# Machine-learning estimates

Crystal & Symmetry & Method & Predicted volume deformation potential of the band gap aV [eV] \\
\hline
Al₄Bi₃As & P4̄3m & ML-r²SCAN+rVV10 & -5.43 \\